Estimated by a model fitted to DFT

Compound & Functional & Remark & Work of separation [J/m²] \\
\hline
monoclinic Pt3Si(11-1) covered by fcc Rh(111) & ML-estimated r2SCAN+rVV10 & - & 4.27 \\
cubic CdF2(110) covered by tetragonal NbPd3(001) & ML-estimated r2SCAN+rVV10 & this method failed a lab check: work of separation & 2.24 \\
orthorhombic Ta3N5(110) covered by tetragonal Ir3Si(001) & ML-estimated r2SCAN+rVV10 & this method failed a lab check: work of separation & 2.59 \\
B2 TbMg(100) covered by cubic Nb3Sn(100) & ML-estimated r2SCAN+rVV10 & - & 2.94 \\
Fm-3m Rh(110) on Pm-3n Nb3Pt(110) & ML-estimated r2SCAN+rVV10 & - & 6.52 \\
orthorhombic CaSc2O4(001) covered by cubic BP(110) & ML-estimated r2SCAN+rVV10 & - & 1.59 \\
rhombohedral RbYS2(0001) covered by monoclinic As2Te3(001) & ML-estimated r2SCAN+rVV10 & - & 0.31 \\
cubic BP(100) covered by tetragonal Rb2CaH4(001) & ML-estimated r2SCAN+rVV10 & - & 1.46 \\
orthorhombic OsP2(010) covered by β-TeO3(01-12) & ML-estimated r2SCAN+rVV10 & - & 2.56 \\
CsCl-type PrHg(111) covered by CsCl-type YbIn(111) & ML-estimated r2SCAN+rVV10 & - & 2.49 \\
hexagonal BN(0001) covered by hexagonal AuSn(10-10) & ML-estimated r2SCAN+rVV10 & this method failed a lab check: work of separation & 0.3 \\
P212121 Ag2GeO3(001) on I4/mmm Na2HgO2(001) & ML-estimated r2SCAN+rVV10 & - & 0.65 \\
orthorhombic BiTi8O7(010) covered by cubic NbC(100) & ML-estimated r2SCAN+rVV10 & - & 2.04 \\
orthorhombic La3TaO7(100) covered by tetragonal Cu2ZnGeS4(001) & ML-estimated r2SCAN+rVV10 & - & 1.18 \\
post-perovskite CaPtO3(001) covered by hexagonal NbSe2(0001) & ML-estimated r2SCAN+rVV10 & this method failed a lab check: work of separation & 0.48 \\
tetragonal FePt(001) covered by monoclinic Ni3Sn4(100) & ML-estimated r2SCAN+rVV10 & - & 3.61 \\
D0a TaNi3(001) covered by cubic ZrN(100) & ML-estimated r2SCAN+rVV10 & - & 2.97 \\
Hf(0001)/α-MoB-structured WB(112) & ML-estimated r2SCAN+rVV10 & this method has passed no lab check, and failed one on pairs that react & 4.76 \\
trigonal Ho2O2Se(01-11) covered by antifluorite K2S(110) & ML-estimated r2SCAN+rVV10 & - & 0.43 \\
Fm-3m Ni(111) on P42/mnm IrO2(100) & ML-estimated r2SCAN+rVV10 & - & 2.88 \\
orthorhombic IrGe(001) covered by cubic HfW2(100) & ML-estimated r2SCAN+rVV10 & - & 4.9 \\
P6/mmm YGa2(0001) on P63mc ZnO(0001)A & ML-estimated r2SCAN+rVV10 & this method failed a lab check: work of separation & 4.36 \\
cubic Nb3Pt(111) covered by fcc Pt(111) & ML-estimated r2SCAN+rVV10 & - & 5.4 \\
cubic LaRh2(100) covered by cubic HfW2(100) & ML-estimated r2SCAN+rVV10 & - & 5.54 \\
C2/m Ni3Sn4(001) on F-43m ZnSe(100) & ML-estimated r2SCAN+rVV10 & this method failed a lab check: work of separation & 0.83 \\
cubic ZrRh3(110) covered by tetragonal Mn2Au(001) & ML-estimated r2SCAN+rVV10 & - & 4.26 \\
cubic HoTl(110) covered by cubic AcH2(111) & ML-estimated r2SCAN+rVV10 & - & 1.49 \\
Pm-3m MgAu(110) on I4/mmm In(110) & ML-estimated r2SCAN+rVV10 & - & 1.34 \\
hexagonal HfB2(0001) covered by cubic Nb3Sn(100) & ML-estimated r2SCAN+rVV10 & - & 4.52 \\
rhombohedral RbYS2(11-20) covered by tetragonal TiAl(110) & ML-estimated r2SCAN+rVV10 & this method failed a lab check: work of separation & 0.92 \\
cubic ScAs(100) covered by tetragonal NbPd3(001) & ML-estimated r2SCAN+rVV10 & - & 2.95 \\
L12 Ni3Si(110) covered by hexagonal NbSi2(0001) & ML-estimated r2SCAN+rVV10 & - & 4.93 \\